Machine-learning estimates for possibly hypothetical materials

ML-HSE06 gives carbon replacing oxygen in Cd2 O3 Zn1 [Imm2] (remark: further charges may be stable) a (+1/0) donor level above the valence band of 1.11 eV.
ML-DD-RSH-CAM predicts that Br on Se's site in Mg2P2Se6 [R-3] (remark: further charges may be stable) has a (+1/0) donor level above the valence band of 1.61 eV.
ML-r2SCAN with HSE06 band edges gives Cr on La's site in La2WO6 [Pmn21] (remark: further charges may be stable) a (+1/0) donor level above the valence band of 2.04 eV.
ML-r2SCAN with HSE06 band edges gives Cr on Nb's site in Ca2LaNbO6 [Pc] (remark: further charges may be stable) a (+1/0) donor level above the valence band of 1.45 eV.
ML-r2SCAN with HSE06 band edges gives manganese replacing zinc in O1 Zn1 [P6$_{3}$mc] (remark: further charges may be stable) a (+1/0) donor level above the valence band of 1.27 eV.
ML-HSE06 predicts that a vacancy on the sulfur sublattice in Mg5 Pb1 S12 Sn1 Sr5 [C2/m] (remark: further charges may be stable) has a (+1/0) donor level above the valence band of 1.52 eV.
ML-DD-RSH-CAM predicts that a vacancy on the oxygen sublattice in Al6 Cs1 N4 O4 Rb1 [P2$_{1}$/c] (remark: further charges may be stable) has a (+1/0) donor level above the valence band of 3.37 eV.
ML-HSE06 gives cobalt replacing cadmium in Cd1 Cu2 S2 Se2 Sn1 [C2] (remark: further charges may be stable) a (+1/0) donor level above the valence band of 0.01 eV.
ML-r2SCAN with HSE06 band edges gives aluminum replacing titanium in Ba1 O8 Te1 Ti2 [C2/m] (remark: further charges may be stable) a (+1/0) donor level above the valence band of 0.92 eV.
ML-DD-RSH-CAM gives nitrogen replacing oxygen in O2 Sn1 [Pbcn] (remark: further charges may be stable) a (+1/0) donor level above the valence band of 2.21 eV.
ML-r2SCAN with HSE06 band edges gives selenium replacing arsenic in As1 Rh1 Sb1 [P2$_{1}$/c] (remark: further charges may be stable) a (+1/0) donor level above the valence band of 0.51 eV.
ML-DD-RSH-CAM predicts that zirconium replacing antimony in ordered AlSb$_{0.5}$As$_{0.5}$ [P$\bar{4}$m2] (remark: further charges may be stable) has a (+1/0) donor level above the valence band of 0.28 eV.
ML-r2SCAN with HSE06 band edges predicts that a vanadium-on-aluminum antisite defect in Al1 O4 V1 [I$\bar{4}$] (remark: further charges may be stable) has a (+1/0) donor level above the valence band of 2.87 eV.
ML-HSE06 gives C on O's site in HfGe3O8 [P-1] (remark: further charges may be stable) a (+1/0) donor level above the valence band of 2.71 eV.
ML-HSE06 predicts that rhodium replacing sulfur in Na1 Pr1 S2 [R$\bar{3}$m] (remark: further charges may be stable; 4f levels left out) has a (+1/0) donor level above the valence band of 1.22 eV.
ML-HSE06 gives nickel replacing scandium in brownmillerite Sr$_{2}$ScGaO$_{5}$ (remark: further charges may be stable) a (+1/0) donor level above the valence band of 0.28 eV.
ML-HSE06 gives fluorine replacing oxygen in Ge1 O3 Sr1 [P$\bar{1}$] (remark: further charges may be stable) a (+1/0) donor level above the valence band of 3.76 eV.
ML-r2SCAN+rVV10 with HSE06 band edges predicts that gallium replacing germanium in Ge1 S1 [Pnma] (remark: further charges may be stable) has a (+1/0) donor level above the valence band of 0.38 eV.
ML-r2SCAN with HSE06 band edges predicts that interstitial oxygen in B1 N2 O3 Y3 [P$\bar{6}$m2] (remark: further charges may be stable) has a (+1/0) donor level above the valence band of 0.41 eV.
ML-r2SCAN with HSE06 band edges gives chromium replacing scandium in Au3 O6 Sc1 [P$\bar{1}$] (remark: further charges may be stable) a (+1/0) donor level above the valence band of 0.67 eV.
ML-r2SCAN with HSE06 band edges gives the hydrogen interstitial in Bi6 Ca1 O20 Ta4 [P$\bar{1}$] (remark: further charges may be stable) a (+1/0) donor level above the valence band of 3.48 eV.
ML-HSE06 predicts that P on S's site in Li8TiS6 [P63cm] (remark: further charges may be stable) has a (+1/0) donor level above the valence band of 1.00 eV.
ML-HSE06 predicts that tin replacing selenium in Ba1 Cu1 Se3 Y1 [Cmcm] (remark: further charges may be stable) has a (+1/0) donor level above the valence band of 0.64 eV.
ML-DD-RSH-CAM predicts that aluminum replacing nickel in Ag2 Ni1 Se4 Sn1 [I$\bar{4}$] (remark: further charges may be stable) has a (+1/0) donor level above the valence band of 1.12 eV.